Approximate values from a learned model for materials that may not exist (not first-principles results).

ML-DFT-r2SCAN predicts that La<sub>9</sub>V<sub>2</sub>Zn<sub>6</sub>FeSi<sub>13</sub> (C2/m, no. 12) has an A^U of 0.222.
ML-DFT-r2SCAN predicts that LaAgSnS3 (Cmcm) has a r2SCAN band gap without spin-orbit coupling of 1.70 eV.